Estimates, from a fitted model

Columns: ML-estimated bulk modulus [GPa]; ML-estimated melting point T_m [kelvin]; ML-estimated Young modulus [GPa]
Ti4Co2N, 205 1781 238
NbSr7C2N9, 69 1592 76
CsBa3F7, 42.1 1348 48.2
Ni0.74Co0.18Mg0.08Al1.99Se3.76Mo0.24, 52 1330 64
Lu3FeO6, 165 2240 192
HfNiF6, 26.7 1340 68
Ni4Os, 243 1640 282
Ni2TiO4, 184 2041 198
Ge0.9Si0.1O2, 63 1329 90
V4InTe8, 51 1232 58
V3Si0.75Pb0.25, 169 1924 185
orthorhombic Ca0.98Sr0.02CO3 (Pnma), 69 1328 84
Y2Sr3BaO, 24.7 1166 30.3
NiH2TeO5, 92 1084 126
Sn2CaSr2O7, 145 2157 189
Zn2C2N2O, 28.5 803 35.9
Ba0.92Ni4Sb9.47Sn2.53, 77 1099 105
LuTeH2NO7, 47.2 826 63
KRbGeS3, 17.4 872 21.7
GaW0.96Bi0.04, 192 1703 227
NaAsSn2O6, 88 1311 109
Cd0.9Zn0.1Se, 54 1433 45.2
B3W7, 360 2927 445
Nb3B, 222 2340 299